1. Be3Ga6Ni4O18 (No. 130): ML-r²SCANh electronic permittivity 4.92